Estimates, from a fitted model

Columns: ML-estimated lattice constant a [Å]; ML-estimated formation enthalpy [eV/atom]
NaFeP2H2O6 (space group I-42d): 9.3 -1.9
Rh12Fe1.1In3.9 (space group I4/mmm): 4.15 -0.26
Na0.9Sr0.1 (space group Im-3m): 8.7 -0.01
CNZr₃ (space group Pm3̄m): 4.07 -1.3
Ba₃O₆RhTb (space group R3̄c): 10.2 -2.8
GeLa₂N (space group P4/nmm): 4.97 -1.2
Na₃VP₂.₄Sb₀.₆NO₉ (space group P2₁3): 9.5 -2.3
B₂H₈Sr (space group I4₁cd): 7.3 -0.35
ScFe3B4Te12 (space group R32): 11.5 -0.26
Ca₃Mn₂O₉Se (space group P6₃/mmc): 7.1 -2.4
AgNdOSe (space group P4/nmm): 4.12 -2.1
Er₂MgSi₂ (space group P4/mbm): 7.2 -0.73
YbSi6Mn6 (space group P6/mmm): 5.76 -0.42
Ga₂InPd₂ (space group P6₃/mmc): 4.27 -0.60
Bi₂CuO₆Zr (space group P4mm): 4.70 -1.9
Hg₁₃S₃ (space group Fd3̄m): 7.9 -0.03
Ti₃Pt₀.₁₈Au₀.₈₂ (space group Pm3̄n): 5.45 -0.42
Co₀.₉₉₇₇Ni₀.₀₀₂₃ (space group Fm3̄m): 3.62 -0.01
Cu₄P₃ (space group I4/mmm): 6.9 -0.13
CaFe₂O₆Y (space group R3̄c): 5.13 -2.6
CuHg₂ (space group P6₂22): 4.92 -0.01
As₅Dy₉O₅ (space group P4/n): 7.2 -2.6
Sm₁.₈₄Si₂Mg₁.₁₆ (space group P4/mbm): 6.9 -0.70
O₂RbSb (space group R3̄m): 8.4 -1.6
AgBC (space group P6₃/mmc): 3.29 0.25
Cl₆LiLuRb₂ (space group Fm3̄m): 10.1 -2.4
C₄Ga₄Zr (space group P3̄m1): 3.47 -0.15
HfI₄O₁₂ (space group P4/n): 9.3 -0.9
CoCr₃O₈V (space group P6₃mc): 6.7 -2.2
Gd₄MgPt (space group F4̄3m): 13.0 -0.57
FeLiPd4 (space group P6/mmm): 3.78 -0.26
Y4Sn7Si6 (space group Im-3m): 4.37 -0.42